Estimated by a model fitted to DFT

Formula  Symmetry  System  Method  Remark  Result
monoclinic HfO2  -  K at a site normally held by Hf next to Ti substituting for Hf  ML-estimated HSE06  -  binding energy evaluated at mid-gap 0.77 eV
GaAs  F-43m  mobile interstitial O carrying total charge 0, zinc-blende  ML-estimated HSE06  -  migration enthalpy 2.09 eV
cubic Y2O3  Ia-3  nearest-neighbour pair of Fe on the Y sublattice and substitutional Nb on the Y site  ML-predicted HSE06  -  charge-neutral pair binding energy 1.66 eV
zinc-blende SiGe  -  F atom at an interstitial site next to interstitial N, an ordered alloy  surrogate HSE06  -  binding energy associated with F_i(-1) + N_i(-1) → F_i–N_i(-2) 0.15 eV
monoclinic Ga2O3  -  interstitial chlorine beside a Ca_Ga substitution  surrogate HSE06  shallow levels aren't counted  position of the +2/+1 level above the VBM 0.35 eV
tetragonal SrTiO3  -  nearest-neighbour configuration of the Be interstitial and Ag on the Ti sublattice  surrogate HSE06  -  binding energy evaluated at the host's own trapped hole's level 0.16 eV
HfZrO4  Pc  complex of B in place of one Hf atom and a Ca_Hf substitution, an ordered alloy  ML-HSE06  -  energy gain upon B_Hf(0) + Ca_Hf(0) → B_Hf–Ca_Hf(0) 1.45 eV
quartz-type GeO2  -  complex of Ca on the Ge site and Mg on the Ge site  estimated HSE06  -  binding energy associated with Ca_Ge(-1) + Mg_Ge(0) → Ca_Ge–Mg_Ge(-1) 2.26 eV